Estimates, from a fitted model

# ML-estimated band-gap energy [eV]
S6Sn3W is 1.3
As3CaCs2Se8Tl is 1.6
Cs2AgBiBr1.7I4.3 is 2.0
Cs2AgBi0.06Sb0.94Br6 is 2.1
CuAuSe2.4S1.6 [P21/m] is 0.74
Cl30K6Na2Pb3Ta2 is 3.0
I4InKO12 is 4.2
GeHgS4Tl2 is 2.1